Properties predicted by machine learning for known or invented materials.

According to ML-r2SCAN meta-GGA, Ca and In on each other's sites in Ca2InN [Cmcm] (charge: 0) has a formation energy of a close antisite pair of 1.75 eV.
At the ML-r²SCAN+rVV10 level, one arsenic and one selenium atom with their lattice sites swapped in As2Se3 [R-3m] (charge: 0) shows a formation energy of a close antisite pair of 1.00 eV.
According to ML-r2SCAN meta-GGA, La and Y on each other's sites in LaYGa [I4/mmm] (charge: 0) has a formation energy of a close antisite pair of 0.21 eV.
At the ML-r2SCAN meta-GGA level, one silver and one germanium atom with their lattice sites swapped in Ag2GeO3 [Imm2] (charge: 0) shows a formation energy of a close antisite pair of 3.19 eV.
According to ML-r²SCAN+rVV10, Zr and S on each other's sites in Zr5Bi3S [P63/mcm] (charge: 0) has a formation energy of a close antisite pair of 3.36 eV.
According to ML-r2SCAN meta-GGA, one calcium and one lithium atom with their lattice sites swapped in Li2CaP2 [I4/mmm] (charge: 0) has a formation energy of a close antisite pair of 2.08 eV.
According to ML-r²SCAN+rVV10, Ta and Cu on each other's sites in Cu3TaSe2S2 [Cmm2] (charge: 0) has a formation energy of a close antisite pair of 4.11 eV.
According to ML-r2SCAN meta-GGA, Zn and Pt on each other's sites in Zn3Pt [Pm-3n] (charge: 0) has a formation energy of a close antisite pair of 1.12 eV.